Note: every value here is a machine-learned estimate of the named method's result; none was calculated or measured. Some random noise has been added.

Entry for the Ag interstitial directly beside the O_i defect in zinc-blende CdTe: ML-HSE06 defect binding energy (pair and separate parts all uncharged, positive means bound) = about 0.89 eV.
The entry for the nearest-neighbour configuration of the Ru interstitial and a single As atom replacing P in InP (F-43m) records the ML-HSE06 neutral-pair binding energy as about 0.3 eV.
Modelling ZrO2 with the V_Zr defect sitting right next to one Cd atom in place of a host Zr atom with ML-HSE06, one finds that the neutral binding energy (referenced to the two isolated neutral defects, positive if pairing is favoured) is about 0.82 eV.
The entry for one vanadium atom in place of a host Si atom and an extra Pt atom between lattice sites in adjacent positions in the β-Si3N4 lattice records the ML-HSE06 neutral binding energy (referenced to the two isolated neutral defects, positive if pairing is favoured) as 2.24 eV.
Q: What is the ML-HSE06 binding energy (energy released when two neutral defects form a neutral pair) for a pair of adjacent defects in monolayer MoSe2 comprising substitutional B on the Mo site and an adsorbed O atom? A: 1.8 eV.
In the ML-HSE06 description of the 1NN complex of N on the As sublattice with a single Be atom replacing Ga in In0.5Ga0.5As, with In and Ga in alternate (001) planes (the real alloy is mostly random) (remark: all defects neutral), the defect-defect binding energy is 0.2 eV.
Note that the ML-HSE06 binding energy for Bi at a site normally held by O next to an interstitial Zn atom in litharge-type SnO (remark: all defects neutral) is about 0.60 eV.
